formula	space group	functional	result
Y6Ge3TeS2	C2/m, monoclinic	ML-r2SCAN+rVV10	ρ 5.3 g/cm3
Mn7Ni11SbPd7N7	Pmmm, orthorhombic	ML-r²SCAN	E_form (SOC) -0.3 eV/atom
Ca-Au-Ti compound CaAuTi	P3m1, trigonal	ML-r2SCAN+rVV10	absorptive part of the interband relative permittivity at 1.5 eV 20
Sm2Cr2Bi4Te13 (samarium chromium bismuth telluride)	Pnnn, orthorhombic	ML-r2SCAN+rVV10	bulk resistivity times mean free path along the axis where the product is largest 355 ×10⁻¹⁶ Ω m²